Estimated by a model fitted to DFT

AlP (110)/K2SnCl6 (110) by estimated r2SCAN+rVV10 => ideal work of separation (W_sep) 0.4 J/m2
ZrPtGe (001)/MgGeP2 (110) by estimated r2SCAN+rVV10 (remark: this method failed a lab check: work of separation) => ideal work of separation (W_sep) 1.8 J/m2
Cs (100)/LaRu2 (100) by estimated r2SCAN+rVV10 => ideal work of separation (W_sep) 0.9 J/m2
PdCoO2 (01-12)/AgCu2PS4 (010) by estimated r2SCAN+rVV10 (remark: this method failed a lab check: work of separation) => ideal work of separation (W_sep) 0.9 J/m2
WB (112)/ZnSe2 (100) by estimated r2SCAN+rVV10 (remark: this method failed a lab check: work of separation) => ideal work of separation (W_sep) 2.1 J/m2
TbHg (110)/BaI2 (001) by estimated r2SCAN+rVV10 (remark: this method failed a lab check: work of separation) => ideal work of separation (W_sep) 0.7 J/m2
LaBi (100)/PrN (100) by estimated r2SCAN+rVV10 (remark: this method failed a lab check: work of separation) => ideal work of separation (W_sep) 0.8 J/m2
Cr3Si (111)/ZrTe2 (0001) by estimated r2SCAN+rVV10 => ideal work of separation (W_sep) 1.6 J/m2
Fm-3m Pt(110) on Pm-3m SrTl(111) by estimated r2SCAN+rVV10 => ideal work of separation (W_sep) 3.2 J/m2
LuMg (100)/Nb21S8 (110) by estimated r2SCAN+rVV10 => ideal work of separation (W_sep) 3.2 J/m2
Pd3Sn (110)/ZnSiAs2 (110) by estimated r2SCAN+rVV10 (remark: this method failed a lab check: work of separation) => ideal work of separation (W_sep) 2.1 J/m2
Nb2GaC (0001)/HfMo2 (111) by estimated r2SCAN+rVV10 => ideal work of separation (W_sep) 6 J/m2
Ta2C (0001)/PtSb (10-10) by estimated r2SCAN+rVV10 => ideal work of separation (W_sep) 3.5 J/m2
I-42d ZnSnAs2(100) on P4/nmm Bi2OS2(001) by estimated r2SCAN+rVV10 => ideal work of separation (W_sep) 0.5 J/m2
P-6m2 WC(11-20) on Cmcm CrB(010) by estimated r2SCAN+rVV10 => ideal work of separation (W_sep) 5.9 J/m2
YCo5 (10-10)/Ti5Si3 (10-10) by estimated r2SCAN+rVV10 => ideal work of separation (W_sep) 4.9 J/m2